| Formula | Functional | Remark | Electron injection barrier [eV] |
|---|---|---|---|
| film of Ba₃SnO(110) on AlGa₃N₄(010) [wurtzite (11-20)] | ML-r²SCAN+rVV10 with HSE06 band edges | this method failed a lab check | 0.9 |